Surrogate-model predictions for possibly hypothetical materials.

Compound  Symmetry  Theory  Remark  Result
Pb3(VO4)2  C2/c, No. 15  ML-r2SCAN meta-GGA  -  low-frequency dielectric constant 30.3
amorphous La49Ta28Ge23 oxide  -  ML-r2SCAN meta-GGA  a learned potential made the glass  static relative permittivity ε_r 18.6
glassy Mo0.79Sr0.21  -  ML-r2SCAN meta-GGA  a learned potential made the glass  mass density 7.09 g/cm³
β-(AlxGa1−x)2O3 (x = 0.375)–β-Al1.25In0.5Ga0.25O3 heterointerface on a (010) β-Al0.75In0.5Ga0.75O3 substrate  -  an ML model of a dielectric-dependent hybrid+SOC  this method failed a lab check  barrier height for electrons going from the first layer to the second layer -0.27 eV
Zr5Pd3C  P6_3/mcm, No. 193  ML-r2SCAN meta-GGA  -  bulk modulus 146 GPa
RbHoO2(10-14) (R-3m) on Na2Se(111) (Fm-3m)  -  ML-r2SCAN+rVV10 with HSE06 band edges  4f levels left out  barrier height for holes going from the film to the substrate -0.62 eV
InTaO4(110) (P2/c) on CaH2(001) (Pnma)  -  ML-r2SCAN+rVV10 with HSE06 band edges  -  barrier height for holes going from the film to the substrate -1.63 eV
ordered Ba3Sb0.5P1.5  I-42d, No. 122  ML-r2SCAN+rVV10  -  hole mass 1.17 m₀
C3H7CsN8O4  P-1  ML-HSE06 hybrid DFT  -  predicted VBM–CBM gap 3.83 eV
Sc3SnSb9Au2SeS20  Cmc21  ML-r2SCAN+rVV10  -  formation energy -0.67 eV per atom
Ca4Nb2O9  C2/m, No. 12  ML-r2SCAN+U  -  formation energy -3.26 eV per atom
(H3O)NH4Ge2Br6  R3, No. 146  ML-r2SCAN+rVV10  -  formation energy -0.63 eV per atom